β-(Al0.625Ga0.375)2O3/β-(Al0.75Ga0.25)2O3 heterojunction, pseudomorphic on β-Lu2O3(001) by an ML model of a dielectric-dependent hybrid + SOC (remark: this method failed a lab check) -> valence band offset Ev(first layer) − Ev(second layer) 0.1 eV
orthorhombic SiSe2 (010) covered by hexagonal NbSe2 (0001) by ML-r²SCAN+rVV10 with HSE06 band edges (remark: this method failed a lab check) -> Schottky barrier height for electrons 1.9 eV
amorphous In-Se-S (27 at.% Se and 23 at.% S, balance In) by ML-r²SCAN+rVV10 (remark: a learned potential made the glass) -> density (d) 5.5 g/cm³
ScCd8Ga7P8S8 (P1), Dy_Cd center by ML-r²SCAN+rVV10 with HSE06 band edges (remark: further charges may be stable; 4f levels left out) -> ε(0/+1) − Ev 2.1 eV
In4N2O3(100) (Fmm2) by ML-r²SCAN+rVV10 -> specific surface energy 1.3 J/m^2
SrHfCl6 (R-3) by ML-r²SCAN+rVV10 -> mh* 5 mₑ
CaMnI4 (C2/m) by ML-r²SCAN+rVV10 -> conduction-band effective mass 1.0 mₑ
amorphous Ga85Ge15 oxide by ML-r²SCAN+rVV10 (remark: a learned potential made the glass) -> formation energy -2.0 eV/atom
Be2FeGeTe4 (P4mm) by ML-r²SCAN+rVV10 -> conduction-band effective mass 1.3 mₑ
CrPt3 (Pm-3m), (211) surface by ML-r2SCAN -> vacuum work function 5.0 eV
Na2Sn(OH)6 homobilayer by ML-r²SCAN+rVV10 (remark: this method failed a lab check) -> work of adhesion 0.43 J/m^2
YSbTeO6 (P-31c) by ML-r2SCAN -> mh* 2.0 mₑ
LuGa3O6 (R-3m) by ML-r²SCAN+rVV10 -> average LTC at 300 K excluding isotope scattering, from r2SCAN Boltzmann transport calculations 8 W/(m K)
Nd6Te3As2Se3 (P-1) by ML-r²SCAN+rVV10 -> total (electronic + ionic) dielectric constant 21
monolayer α-In2Se3 (octahedral In down) on Cu(110) by ML-r²SCAN+rVV10 with HSE06 band edges (remark: this method failed a lab check) -> Schottky barrier height for electrons -0.5 eV
Ir2ZnAl (Fm-3m), (210) surface by ML-r2SCAN -> hydrogen adsorption energy calculated with the r²SCAN functional -0.8 eV
La5Ni2Cu5 (C2/m) by ML-r2SCAN -> K0 58 GPa
Rb2MnSnS4 (I-4) by ML-r²SCAN+rVV10 -> conduction-band effective mass 1.1 mₑ
ErIr2Ga(21-30) (P6_3/mmc) by ML-r2SCAN -> vacuum work function 4.0 eV
LaNd2Sc3B9 (I4mm), V_Nd⁰ center, under neodymium-rich conditions by ML-r2SCAN -> ΔEf 3.4 eV
KGaGeS4 (P2_1), Ga_i center, at the defect's most favorable μ limit by ML-r²SCAN+rVV10 with HSE06 band edges (remark: further charges may be stable) -> ΔHf (EF = E_VBM + Eg/2) 2.0 eV
Ni6OF11 (P1) by ML-r²SCAN+U -> modulus of rigidity 43 GPa
Hf2Rh3Ge5(210) (P222) by ML-r2SCAN -> vacuum work function 4.4 eV
BaSr3La2Al6F32 (P21) by ML-r2SCAN -> mh* 32 mₑ